None of the values below was calculated or measured; each is a machine-learned estimate of what the named method would yield. Some random noise has been added.

In this work, the work of separation after relaxation for the Mo(110)/Sc2O3(110) (bixbyite structure) boundary decorated with an amount of F equivalent to 2/3 ML (remark: not checked against measurements) at the surrogate r2SCAN level is 1.25 J/m2.
Note on the H-on-O substitution and Sr occupying one Al site on neighbouring sites in Al2O3 (C2/m): pair stabilization energy (energy saved by combining two neutral defects into a neutral complex) with surrogate HSE06 is 2.05 eV.
Property: segregation energy (energy change on moving the dopant from inside the semiconductor to its most stable interface site); system: interstitial S at the interface between ZrGe2 and SiGe(110) (remark: an idealized interface); surrogate r2SCAN value: -2.5 eV.
[surrogate r2SCAN] The relaxed separation work for the In(101)-on-Mo2C(111) (ζ-Fe2N structure) interface carrying 1.0e15 atoms/cm² of O (remark: not checked against measurements) is 1.3 J/m2.
The surrogate r2SCAN functional places the interfacial segregation energy for Cr at an interstitial site sitting between the ScPt film and the Si(111) surface (remark: an idealized interface) at about -1.8 eV.
Property: pair dissociation energy (energy needed to split the neutral pair into isolated neutral defects); system: Nb occupying one Zn site and substitutional P on the Zn site side by side in ZnTe (F-43m); surrogate HSE06 value: 1.1 eV.
Using surrogate r2SCAN, we find that the interfacial work of separation (both surfaces relaxed, impurity retained by the one that binds it more strongly) for a layer of Ni(111) on a substrate of TaN-ended ε-TaN-type TaN(11-21) with a sheet density of 3.8e14 F atoms per cm² sandwiched between them (remark: not checked against measurements) is about 1.2 J/m².
With the surrogate HSE06 functional, the binding energy of the added interstitial for the Hf_i defect trapped by a complex of one vacancy and one Be on adjoining lattice sites in Si (Fd-3m) (remark: all defects neutral) works out to 4.26 eV.
